# Values estimated by a neural network for known or invented materials (not simulated directly)

Calculations on As (0001) (R3̄m)/CaMg₂Sb₂ (0001) (P3̄m1), lattice match 2 with ML-r2SCAN+rVV10 (remark: this method failed a lab check) yield an interfacial work of separation of 0.45 J/m².

Calculations on Pnnm PtGe2(101) on Fd-3m Si(100) with ML-r2SCAN+rVV10 (remark: this method failed a lab check) yield an interfacial work of separation of 2.20 J/m².

With ML-r2SCAN+rVV10, we obtain for GeO₂ (100) (P4₂/mnm)/CoSi₂ (110) (Fm3̄m) (remark: this method failed a lab check) an interfacial work of separation of 1.66 J/m².

With ML-r2SCAN+rVV10, we obtain for P6422 TaSi2(10-10) on P212121 BaSiO3(001) (remark: this method failed a lab check) an interfacial work of separation of 1.24 J/m².

Calculations on FePt (001) (P4/mmm)/Zr₂Si (001) (I4/mcm) with ML-r2SCAN+rVV10 (remark: this method failed a lab check) yield an interfacial work of separation of 5.04 J/m².

With ML-r2SCAN+rVV10, we obtain for Fdd2 Ag2O3(110) on Ibam Ba2ZnSb2(010) (remark: this method failed a lab check) an interfacial work of separation of 3.48 J/m².

Calculations on PrOI (001) (P4/nmm)/Te (101̄0) (P3₁21) with ML-r2SCAN+rVV10 (remark: this method failed a lab check) yield an interfacial work of separation of 0.20 J/m².

Calculations on P-3m1 MgCl2(0001) on Fm-3m ThO2(111) with ML-r2SCAN+rVV10 (remark: this method failed a lab check) yield an interfacial work of separation of 0.30 J/m².

With ML-r2SCAN+rVV10, we obtain for WC (101̄0) (P6̄m2)/Ba₂OTe (001) (P4/nmm) (remark: this method failed a lab check) an interfacial work of separation of 0.70 J/m².

With ML-r2SCAN+rVV10, we obtain for ZnSe (110) (F4̄3m)/As₂Se₃ (010) (P2₁/c) (remark: this method failed a lab check) an interfacial work of separation of 0.28 J/m².

With ML-r2SCAN+rVV10, we obtain for NbTe₂ (201̄) (C2/m)/Mg (0001) (P6₃/mmc) (remark: this method failed a lab check) an interfacial work of separation of 0.84 J/m².

With ML-r2SCAN+rVV10, we obtain for Pm-3m ZrIr3(111) on P-3m1 AgScSe2(0001), fit 2 (remark: this method failed a lab check) an interfacial work of separation of 1.74 J/m².

With ML-r2SCAN+rVV10, we obtain for MgBr₂ (0001) (P3̄m1)/AlInAs₂ (100) (P4̄m2) [zincblende (110)] (remark: this method failed a lab check) an interfacial work of separation of 0.17 J/m².

Calculations on C (110) (Fd3̄m)/V₃Sn (100) (Pm3̄n) with ML-r2SCAN+rVV10 (remark: this method failed a lab check) yield an interfacial work of separation of 5.13 J/m².

With ML-r2SCAN+rVV10, we obtain for Fd-3m C(100) on Pnma SrCaGe(101), fit 3 (remark: this method failed a lab check) an interfacial work of separation of 2.36 J/m².

With ML-r2SCAN+rVV10, we obtain for AuZn (110) (Pm3̄m)/MgAu (110) (Pm3̄m) (remark: this method failed a lab check) an interfacial work of separation of 2.20 J/m².

With ML-r2SCAN+rVV10, we obtain for I-42d CuAlSe2(110) on Cmcm FeAl6(111) (remark: this method failed a lab check) an interfacial work of separation of 1.13 J/m².

With ML-r2SCAN+rVV10, we obtain for WO₃ (001) (P4/nmm)/V₅Si₃ (110) (I4/mcm) (remark: this method failed a lab check) an interfacial work of separation of 2.66 J/m².

With ML-r2SCAN+rVV10, we obtain for Pt₂Si (100) (I4/mmm)/Cu₃TaSe₄ (110) (P4̄3m) (remark: this method failed a lab check) an interfacial work of separation of 1.11 J/m².

Calculations on LaYO₃ (100) (Pnma)/BaGeO₃ (001) (P2₁2₁2₁) with ML-r2SCAN+rVV10 (remark: this method failed a lab check) yield an interfacial work of separation of 0.94 J/m².

With ML-r2SCAN+rVV10, we obtain for TaO₂ (110) (P4₂/mnm)/LaBO₃ (100) (Pnma) (remark: this method failed a lab check) an interfacial work of separation of 1.57 J/m².

Calculations on Pd₅B₂ (201) (C2/c)/W (100) (Pm3̄n) with ML-r2SCAN+rVV10 (remark: this method failed a lab check) yield an interfacial work of separation of 4.80 J/m².

With ML-r2SCAN+rVV10, we obtain for FeNi (001) (P4/mmm)/BaNb₂O₆ (021) (C222₁) (remark: this method failed a lab check) an interfacial work of separation of 1.22 J/m².

With ML-r2SCAN+rVV10, we obtain for Ru (0001) (P6₃/mmc)/TlBr (110) (Pm3̄m) (remark: this method failed a lab check) an interfacial work of separation of 1.13 J/m².